compound; space group; case; method; remark; result
BaLaZn4; #8; -; ML-r²SCAN; -; shear modulus 14.9 GPa
orthorhombic PtF4(010) deposited on γ-Sr2GeSe4(010); -; -; ML-r2SCAN+rVV10 with HSE06 band edges; -; ΔEv (PtF4 relative to Sr2GeSe4) -1.52 eV
amorphous Co78B12Ga10; -; -; ML-r²SCAN; a learned potential made the glass; mass density 8.53 g/cm³
C17H18N2OSe; P-1; -; ML-r2SCAN+rVV10; -; mh* 8.3 m_0
monolayer GaTe on ZrN(100); -; -; ML-r2SCAN+rVV10 with HSE06 band edges; this method failed a lab check; ΦBn 0.30 eV
MgBGaS4 (100); #82; -; ML-r²SCAN; -; ionization potential 6.50 eV
largely disordered Al3Ir in contact with ZrO2, interfacial oxygen 7 nm⁻²; -; -; ML-r²SCAN; "a learned potential made the glass; this method failed a lab check"; WF_eff 3.53 eV
glassy tin zinc gallium oxide (Sn0.5Zn0.39Ga0.11O1.555); -; -; ML-r²SCAN; a learned potential made the glass; εs 14.3
Rb2Ta(O2)4; #14; -; ML-r2SCAN+rVV10; -; predicted energy gap 1.62 eV
Ti5Al3BN; I4/mcm; -; ML-r²SCAN; -; shear modulus 103 GPa
Sc2GeSe5; #2; -; ML-r2SCAN+rVV10; -; effective mass of electrons 0.78 m_0
Al0.8125Ga0.1875As0.0625Sb0.9375/GaAs1−xSbx (x = 0.5625) heterojunction on InP(001); -; -; ML-HSE06+SOC; this method failed a lab check; ΔEc (GaAs0.4375Sb0.5625 relative to Al0.8125Ga0.1875As0.0625Sb0.9375) -0.36 eV
Mg2Ta2O7 (010); #12; from the bulk band edges; ML-r²SCAN; -; ionization potential 7.40 eV
Ra4Al2Ge3SiN10; C2; (10-1) surface; ML-r²SCAN; -; ionization potential 2.53 eV
LiMn3BiO8; R-3m; (01-12) surface; ML-r²SCAN; -; surface energy σ 0.86 J m-2
Sr2CrTaO6; #225; -; ML-HSE06; -; predicted energy gap 3.90 eV
ScRhPtSn; I-4m2; -; ML-r²SCAN; -; E_form -0.95 eV/atom
K2NaGdH6 (111); #225; -; ML-r²SCAN; -; ionization potential 4.17 eV
ScNiGa2 on In2AsP(110); -; -; ML-r²SCAN; -; interfacial energy 0.37 J m-2
Li8Sb2Te; #71; -; ML-r²SCAN; -; effective mass of electrons 0.40 m_0
Sr4Ca3Au2; #107; -; ML-r²SCAN; -; E_form -0.39 eV/atom
glassy Al25.8Si10.9Sr3.6O50.7N8.9; -; -; an ML model of a learned potential; -; mass density 2.99 g/cm³
P63/mmc PtSn(10-11) on I41/amd NbBO4(100); -; -; ML-r2SCAN+rVV10; this method failed a lab check; ideal work of separation (W_sep) 0.90 J m-2
amorphous Zn59In27Ga14 oxide; -; -; ML-r2SCAN+rVV10; a learned potential made the glass; mass density 5.94 g/cm³